CuPtS2 (space group Pnnm) by ML-r²SCAN+rVV10 → avg. Im ε_inter for λ from 800 to 2500 nm 5.8
Hf5IrZn4 (space group P4/mmm) by ML-r²SCAN → avg. Im ε_inter for λ from 800 to 2500 nm 32.1
Mn2AuTe6 (space group Pnnm) by ML-r²SCAN → avg. Im ε_inter for λ from 800 to 2500 nm 24.9
MgNi4Mo5 (space group P4/mmm) by ML-r²SCAN → avg. Im ε_inter for λ from 800 to 2500 nm 57.8
NdNi2Sn2 (space group R3m) by ML-r²SCAN → avg. Im ε_inter for λ from 800 to 2500 nm 25.2
Sr2Pd4Ge3As (space group P-4m2) by ML-r²SCAN → avg. Im ε_inter for λ from 800 to 2500 nm 38.5
Cs2HgF (space group C2/m) by ML-r²SCAN+U+rVV10 → avg. Im ε_inter for λ from 800 to 2500 nm 3.4
Mn6O (space group P-31m) by ML-r²SCAN → avg. Im ε_inter for λ from 800 to 2500 nm 25.8
CaScNi6 (space group C2/m) by ML-r²SCAN → avg. Im ε_inter for λ from 800 to 2500 nm 47.5
Ag6GaMg (space group P4/mmm) by ML-r²SCAN → avg. Im ε_inter for λ from 800 to 2500 nm 26.0
SrScSi3 (space group Cmcm) by ML-r²SCAN → avg. Im ε_inter for λ from 800 to 2500 nm 33.4
HfTaGa4 (space group C2/m) by ML-r²SCAN+rVV10 → avg. Im ε_inter for λ from 800 to 2500 nm 30.2
Ca2Zn12Si7 (space group P-62m) by ML-r²SCAN → avg. Im ε_inter for λ from 800 to 2500 nm 20.3
La2Ru4CuP3 (space group P-4m2) by ML-r²SCAN → avg. Im ε_inter for λ from 800 to 2500 nm 30.5
Hf3Ti8C8N (space group R3) by ML-r²SCAN → avg. Im ε_inter for λ from 800 to 2500 nm 28.5
CaYIn5 (space group P4/mmm) by ML-r²SCAN → avg. Im ε_inter for λ from 800 to 2500 nm 40.2